formula; symmetry; functional; largest site-resolved magnetic moment [Bohr magnetons]
ordered Ta0.75Nb0.25MnCu2Sb2; R3m; ML-r²SCAN; 3.85